Properties predicted by machine learning for known or invented materials (not first-principles results).

Calculations on Hf8Ge (space group I4/mmm) with ML-DFT (r2SCAN) yield an interband contribution to ε_2 at 1.25 eV of 38.8.
Calculations on Zn9Co12Cu2S32 (space group P4/mnc) with ML-DFT (r2SCAN) yield an interband contribution to ε_2 at 1.25 eV of 5.51.
With ML-DFT (r2SCAN), we obtain for Rh2SiNb (space group Pmc21) an interband contribution to ε_2 at 1.25 eV of 32.7.
Calculations on VCo3Si6 (space group P-4c2) with ML-DFT (r2SCAN) yield an interband contribution to ε_2 at 1.25 eV of 16.9.